Values estimated by a neural network for known or invented materials (not first-principles results).

Within ML-r2SCAN+rVV10, the As(0001)/single-layer BiOI junction is found to have an ideal work of separation (unrelaxed) of 0.2 J m⁻².